At the ML-r2SCAN level, zirconium niobium silicon oxide glass (Zr$_{0.55}$Nb$_{0.3}$Si$_{0.15}$O$_{2.15}$) (remark: a learned potential made the glass) shows an ε$_s$ of 19.1.